| compound | symmetry | system | method | remark | result |
|---|---|---|---|---|---|
| orthorhombic C<sub>8</sub>H<sub>20</sub>Cl<sub>3</sub>NPd | Immm | - | ML-r2SCAN+rVV10 shifted to the HSE06 gap | - | refractive index at a wavelength of 589 nm 1.7 |
| hexagonal LiBaAs | P-6m2 | Sn<sub>As</sub>, growth conditions giving the lowest defect formation energy | ML-r2SCAN+rVV10 with HSE06 band edges | further charges may be stable | formation energy at the VBM for charge state +2 0.8 eV |
| Ni(001) on Ta-ended Ta2N(0001) (ε-Fe2N structure) | - | - | ML-r2SCAN+rVV10 | this method failed a lab check | W<sub>ad</sub> (capped at 2γ_metal) 6 J/m2 |
| triclinic C<sub>12</sub>H<sub>12</sub>CrN<sub>10</sub>O<sub>6</sub> | P-1 | - | ML-r2SCAN+rVV10 shifted to the HSE06 gap | - | predicted onset energy in excess of the band gap E<sub>g</sub> 0.04 eV |
| orthorhombic S<sub>6</sub>PdSn | Cmmm | - | ML-r²SCAN | - | P-wave velocity V<sub>P</sub> 3.5 km/s |
| MnPt3B | Pm-3m | - | ML-r²SCAN | - | lowest-energy plasmon 18 eV |
| tetragonal CrTiVO<sub>6</sub> | P4<sub>2</sub>nm | - | ML-r2SCAN+U shifted to the HSE06 gap | - | refractive index n<sub>c</sub> at 589 nm 3.4 |
| tetragonal Sr<sub>2</sub>Ni<sub>4</sub>GeSb<sub>3</sub> | P-4m2 | - | ML-r²SCAN | - | interband contribution to ε<sub>2</sub> at 0.5 eV 58 |
| monoclinic SnZn<sub>2</sub>(PO<sub>4</sub>)<sub>2</sub> | P2<sub>1</sub>/c | - | ML-r²SCAN | - | C13 35 GPa |
| triclinic Tl<sub>2</sub>Ag<sub>2</sub>Hg<sub>2</sub>I<sub>2</sub>Cl<sub>2</sub>O | P-1 | - | ML-r2SCAN+rVV10 | - | predicted volume deformation potential of the band gap a<sub>V</sub> 1.8 eV |
| Ti3Zn5 | Cmmm | - | ML-r²SCAN | - | B 111 GPa |
| MgMoF6 | P-31c | - | ML-r2SCAN+U shifted to the HSE06 gap | - | photovoltaic efficiency limit of a 0.5 μm film from direct optical transitions 1 % |
| triclinic Hf<sub>2</sub>(SO<sub>4</sub>)<sub>3</sub> | P-1 | - | ML-HSE | - | optical refractive index 1.64 |
| C20Na16MnN6O10 | P-1 | - | ML-r2SCAN+rVV10 | - | predicted direct band gap 1.7 eV |
| monoclinic ordered AgInSe<sub>0.5</sub>S<sub>1.5</sub> | C2 | N<sub>S</sub>, growth conditions giving the lowest defect formation energy | ML-r2SCAN+rVV10 with HSE06 band edges | further charges may be stable | formation energy at the VBM for charge state 0 3.7 eV |
| rhombohedral MgLa<sub>2</sub>Te<sub>4</sub> | R-3m | - | ML-HSE | - | normal-incidence reflectivity from ε<sub>∞</sub> 0.22 |
| orthorhombic Na<sub>3</sub>Ag<sub>7</sub>Br<sub>10</sub> | Pmm2 | - | ML-r2SCAN+rVV10 shifted to the HSE06 gap | - | threshold energy for direct absorption of 1 per micrometer 2.8 eV |
| cubic Ca<sub>4</sub>Ba<sub>3</sub>F<sub>12</sub> | Im-3 | - | ML-r²SCAN | - | F<sub>vib</sub> including zero-point energy at 50 K 36 meV atom⁻¹ |
| CaHgGeSe4 | Ama2 | - | ML-r2SCAN+rVV10 and r2SCAN | - | maximum thickness-shear electromechanical coupling coefficient k² 5 % |
| rhombohedral AgAuZn<sub>6</sub> | R-3 | - | ML-r²SCAN | - | DFT+SOC formation energy -0.1 eV/atom |
| orthorhombic In<sub>9</sub>C | Cmcm | - | ML-r²SCAN | - | Fermi-level density of states 0.37 per eV per atom |
| cubic Sb<sub>3</sub>O<sub>4</sub> | Pm-3n | - | ML-r²SCAN | - | widest phononic band gap 67 cm^-1 |
| orthorhombic SrMgZnSbP | Cmc2<sub>1</sub> | 300 K | ML-r2SCAN+rVV10 | - | lattice thermal conductivity κ<sub>L</sub> 2.6 W m⁻¹ K⁻¹ |
| tetragonal ZrMnAl<sub>2</sub>Ni<sub>2</sub>Pt<sub>2</sub> | P4mm | - | ML-r²SCAN | - | F<sub>vib</sub> including zero-point energy at 600 K -148 meV atom⁻¹ |